Estimated by a model fitted to DFT

Crystal; Functional; Remark; Result
cubic KMgF3(100)/cubic Si(111) interface; ML-predicted r²SCAN+rVV10; -; ideal work of separation (W_sep) 0.58 J m⁻²
B2 PrMg(100)/trigonal Rb2PtC2(10-10) interface; ML-predicted r²SCAN+rVV10; this method failed a lab check: work of separation; ideal work of separation (W_sep) 0.25 J m⁻²
rock salt-type TiN(001) with an Y(0001) overlayer; ML-predicted r²SCAN+rVV10; this method has passed no lab check, and failed one on pairs that react; separation work 2.22 J m⁻²
rock salt-type NaF(110) with a Pt(111) overlayer; ML-predicted r²SCAN+rVV10; this method failed a lab check: a work of adhesion's change between two substrates; separation work 0.58 J m⁻²
fcc Au(100)/B2 TbMg(100) interface; ML-predicted r²SCAN+rVV10; -; ideal work of separation (W_sep) 3.38 J m⁻²
CsCl-type ThTe(110)/tetragonal Mo5Ge3(101) interface; ML-predicted r²SCAN+rVV10; -; ideal work of separation (W_sep) 2.56 J m⁻²
tungsten carbide-type MoC(10−10) with a Cu3Au(111) overlayer; ML-predicted r²SCAN+rVV10; this method has passed no lab check, and failed one on pairs that react; separation work 3.3 J m⁻²
Fm-3m LiBr(100) on R-3m SrCN2(01-12); ML-predicted r²SCAN+rVV10; -; ideal work of separation (W_sep) 0.58 J m⁻²